BaSr$_2$InP$_3$ (space group Pnma, no. 62) / ML-DFT-HSE06 / electronic permittivity: 7.7
Be$_2$V$_2$Ga$_3$OsO$_{12}$ (space group Pnma, no. 62) / ML-DFT-HSE06 / electronic permittivity: 5.0
Be3Ga2Si4Ge2O18 (space group Cc) / ML-DFT-r2SCAN / electronic permittivity: 2.9
hexagonal elpasolite Cs$_2$NaGaF$_6$ / ML-DFT-HSE06 / electronic permittivity: 2.2
Zr$_6$Sn$_2$GeO$_{18}$ (space group P2$_1$, no. 4) / ML-r2SCAN+U and HSE06 / electronic permittivity: 4.3
La4Ce3Y2Tl9Se18 (space group P21) / ML-DFT-r2SCAN / electronic permittivity: 7.4
potassium dichromate (K$_2$Cr$_2$O$_7$) (space group Fm$\bar{3}$m, no. 225) / ML-DFT-HSE06 / electronic permittivity: 2.6
Sn$_2$(CN$_2$)Cl$_2$ (space group C2/m, no. 12) / ML-r2SCAN and HSE06 / electronic permittivity: 4.7
Na$_2$LiAlAs$_2$ (space group Cmce, no. 64) / ML-r2SCAN and r2SCAN+rVV10 / electronic permittivity: 6.9
HfZr$_2$Se$_6$ (space group P$\bar{3}$1m, no. 162) / ML-DFT-r2SCAN / electronic permittivity by r2SCAN: 10
Fr$_2$B$_2$Te$_3$S (space group C2, no. 5) / ML-DFT-r2SCAN / electronic permittivity: 4.6
Pb$_3$O$_2$(OH)$_2$ (space group R3c, no. 161) / ML-DFT-r2SCAN / electronic permittivity by r2SCAN: 5.0